Learned estimates of DFT results for materials that may not exist (not calculations).

cubic germanium (Ge) [Fd-3m], Ge vacancy diffusion, path: the easiest | ML-r2SCAN on a learned potential's paths | migration barrier 0.37 eV
cubic strontium oxide (SrO) [Fm-3m], Sr_{i} migration, ion charge: 2, path: the easiest | ML-HSE06 on a learned potential's paths | migration barrier 0.54 eV
orthorhombic vanadium monoboride (VB) [Cmcm], B vacancy diffusion, path: the easiest | ML-r2SCAN on a learned potential's paths | migration barrier 1.45 eV
MnO2 [P42/mnm], O migration by the vacancy mechanism, charge: -2, path: the easiest | ML-r2SCAN on a learned potential's paths | migration barrier 1.56 eV
orthorhombic PdSrO3 [Pbca], Pd vacancy diffusion, ion charge: 2, path: the easiest | ML-r2SCAN on a learned potential's paths | migration barrier 2.08 eV
triclinic Tl8Se9O3 [P-1], Tl vacancy diffusion, ion charge: 1, path: the easiest | ML-HSE06 on a learned potential's paths | migration barrier 0.43 eV
Bi2In2Se5 [P3m1], Bi migration by the vacancy mechanism, charge: 2, path: the easiest | ML-r2SCAN+rVV10 on a learned potential's paths | migration barrier 1.34 eV
hexagonal NiTm2Si3 [P6/mmm], Ni vacancy diffusion, path: the easiest | ML-r2SCAN on a learned potential's paths | migration barrier 2.18 eV
AlSbO4 [C2/m], O migration by the vacancy mechanism, charge: -2, path: the easiest | ML-r2SCAN on a learned potential's paths | migration barrier 1.17 eV
rhombohedral nickel titanate (NiTiO3) [R-3], O vacancy diffusion, ion charge: -2, path: the easiest | ML-HSE06 on a learned potential's paths | migration barrier 0.93 eV
monoclinic ScLaSr3N4 [Cm], Sc vacancy diffusion, ion charge: 3, path: the easiest | ML-r2SCAN on a learned potential's paths | migration barrier 2.00 eV
tetragonal Pb3Ga3C2 [P-4m2], Pb vacancy diffusion, path: the easiest | ML-r2SCAN on a learned potential's paths | migration barrier 0.77 eV
orthorhombic strontium gallate (SrGa2O4) [Imma], Sr_{i} migration, ion charge: 2, path: the easiest | ML-r2SCAN on a learned potential's paths | migration barrier 0.39 eV
monoclinic C4H4O4N2 [P2_1/c], H_{i} migration, ion charge: 2, path: the easiest | ML-r2SCAN on a learned potential's paths | migration barrier 0.50 eV
orthorhombic ZrSc4O [Amm2], O_{i} migration, path: the easiest | ML-r2SCAN on a learned potential's paths | migration barrier 1.70 eV
cubic GaIn3As4 [P-43m], Ga_{i} migration, ion charge: 3, path: the easiest | ML-HSE06 on a learned potential's paths | migration barrier 1.14 eV